crystal; theory; remark; work of separation [J/m^2]
Pb (111) on a W2B (101) substrate; ML-r2SCAN+rVV10; this method failed a lab check; 2.40
Au (111) on a LaAlO3 (11−20) substrate; ML-r2SCAN+rVV10; this method failed a lab check; 0.83
V (110) on a LiCl (110) substrate; ML-r2SCAN+rVV10; this method failed a lab check; 0.85
Cu(001) on BaF2(110) (fluorite structure); ML-r2SCAN+rVV10; this method failed a lab check; 0.42
Sn (100) on a TiSi (210) substrate; ML-r2SCAN+rVV10; this method failed a lab check; 1.49
Ta (110) on a Li3PO4 (110) substrate; ML-r2SCAN+rVV10; this method failed a lab check; 0.74
Ni (001) on a CuAlO2 (01−12) substrate; ML-r2SCAN+rVV10; this method failed a lab check; 1.75
Ce (001) on a WC-terminated W2C (110) substrate; ML-r2SCAN+rVV10; this method failed a lab check; 3.96
W (110) on a TaSi2 (0001) substrate; ML-r2SCAN+rVV10; this method failed a lab check; 5.44
Ag(001) on ZrO2-ended BaZrO3(001) (cubic perovskite structure); ML-r2SCAN+rVV10; this method failed a lab check; 0.88
Be (0001) on a Ta3N5 (110) substrate; ML-r2SCAN+rVV10; this method failed a lab check; 1.55
Rh (111) on a Pt2Si (112) substrate; ML-r2SCAN+rVV10; this method failed a lab check; 3.86
Ir (111) on a TaN-terminated Ta2N (10−11) substrate; ML-r2SCAN+rVV10; this method failed a lab check; 3.78
Re(0001) on La2SiO5(−101) (X1 oxyorthosilicate structure); ML-r2SCAN+rVV10; this method failed a lab check; 1.26
Pt3Sn (111) on a LiGaO2 (100) substrate; ML-r2SCAN+rVV10; this method failed a lab check; 1.85
Al(001) on BaO-ended BaSnO3(001) (cubic perovskite structure); ML-r2SCAN+rVV10; this method failed a lab check; 0.89
Pb (111) on a BP (110) substrate; ML-r2SCAN+rVV10; this method failed a lab check; 0.97
Bi (0001) on a N-terminated Ta2N (11−21) substrate; ML-r2SCAN+rVV10; this method failed a lab check; 0.67
Zn (0001) on a HfSi2 (101) substrate; ML-r2SCAN+rVV10; this method failed a lab check; 1.62
Sb (0001) on a Ti-terminated Ti2AlC (0001) substrate; ML-r2SCAN+rVV10; this method failed a lab check; 2.18
CoAl (110) on a B2O3 (01−11) substrate; ML-r2SCAN+rVV10; this method failed a lab check; 0.34
CuAu (101) on a BeAl2O4 (101) substrate; ML-r2SCAN+rVV10; this method failed a lab check; 0.99
Cu (111) on a SrF2 (111) substrate; ML-r2SCAN+rVV10; this method failed a lab check; 0.45
Co(0001) on Ti2N(110) (anti-rutile structure); ML-r2SCAN+rVV10; this method failed a lab check; 3.60
Ta (110) on a quartz-type GeO2 (0001) substrate; ML-r2SCAN+rVV10; this method failed a lab check; 3.06
Al (111) on a B-terminated W2B (001) substrate; ML-r2SCAN+rVV10; this method failed a lab check; 3.02
Pb (001) on an OsB2 (110) substrate; ML-r2SCAN+rVV10; this method failed a lab check; 1.51
Al (111) on a TiSi-terminated Ti5Si3 (10−11) substrate; ML-r2SCAN+rVV10; this method failed a lab check; 2.63
Al (001) on a Ni2B (101) substrate; ML-r2SCAN+rVV10; this method failed a lab check; 3.94
Cr (110) on a La2SiO5 (100) substrate; ML-r2SCAN+rVV10; this method failed a lab check; 1.37
CuPd (110) on a Na2O (110) substrate; ML-r2SCAN+rVV10; this method failed a lab check; 1.23
Zn (0001) on a LiF (110) substrate; ML-r2SCAN+rVV10; this method failed a lab check; 0.39